Approximate values from a learned model for materials that may not exist.

With ML-r²SCAN, we obtain for the (11-20) surface of hexagonal Hf3Nb2Al3 (P63/mcm) a surface energy σ of 2.3 J/m².

With ML-r²SCAN, we obtain for the (100) surface of Sr3Mg5SiAs4 (Imm2) a surface energy σ of 0.8 J/m².

Calculations on the (0 0 1) surface of orthorhombic Lu5ZnAg6 (Amm2) with ML-r²SCAN yield a surface energy σ of 1.2 J/m².

Calculations on the (1 1 2) surface of orthorhombic V3CrRu4 (Pmmm) with ML-r²SCAN yield a surface energy σ of 2.6 J/m².